Zr3ScTa4B24Mo4 in C2 was studied in ML-r2SCAN, where its bulk modulus B0 equals 276 GPa.